Estimates, from a fitted model

For each compound: ML-estimated fundamental gap [electronvolts]; ML-estimated Debye characteristic temperature [K]; ML-estimated enthalpy of formation from the elements [eV atom⁻¹]; ML-estimated bulk modulus [GPa]; ML-estimated thermal conductivity [W/(m K)]
Ge1.59Bi1.8818Sb0.0582Te5 0.25, 160, -0.21, 36.9, 0.60
Ba0.97Zn0.03CuTeF 2.34, 210, -2.08, 50, 1.29
CsBiTe2 0.54, 150, -0.63, 26.2, 0.57
BaKScS3 3.03, 290, -2.16, 45.8, 1.83
K3Ga2Sb3 (P21/m, monoclinic) 0.85, 170, -0.43, 21.8, 1.83
Ga2HgS3.8Se0.2 2.74, 240, -0.72, 47.6, 1.37
Rb0.96H0.04YbAs4O12 3.66, 340, -1.94, 55, 3.27
GaZr4Se8 0.62, 240, -1.42, 62, 1.16